Properties predicted by machine learning for materials that may not exist:

* orthorhombic TiGa23Al8Sb32 (Cmm2), point defect Vac_Ga^{0}, Ga-rich: ML-r²SCAN+rVV10 formation enthalpy 1.6 eV
* AgMo on top of HfO2: ML-DFT (r2SCAN) (remark: a learned potential made the glass) unrelaxed interfacial separation energy per unit area 0.8 J m⁻²
* rhombohedral Ga3PO7(11-20)/orthorhombic BaGeO3(001) stack: ML-r²SCAN+rVV10 with HSE06 band edges valence band discontinuity ΔE_v (positive if higher in the film) 0.0 eV
* tetragonal Ti2Nb3Sn4(0 0 1) surface (P4_2/mcm): ML-RPBE CO adsorption energy (RPBE) -0.9 eV
* B1 potassium fluoride(1 1 0) surface, from the bulk band edges: ML-DFT (r2SCAN) ionization potential (IP) 6.7 eV
* zinc-blende BeTe(110)/trigonal HfS2(0001) stack: ML-r²SCAN+rVV10 with HSE06 band edges valence band discontinuity ΔE_v (positive if higher in the film) 1.2 eV
* tetragonal LaNiIrSnP (P4/nmm): ML-DFT (r2SCAN) modulus of elasticity in shear 62 GPa
* orthorhombic Sr3GeO (Pnma), point defect Li_Sr, in the growth that favours it most: ML-r²SCAN+rVV10 with HSE06 band edges (remark: further charges may be stable) defect formation energy at mid-gap 0.5 eV